# Estimates from a network trained on simulations for real and hypothetical materials (not calculations)

Al, dilute limit of Cu doping by ML-r²SCAN -> ΔH_sol (elemental solute reference) -0.09 eV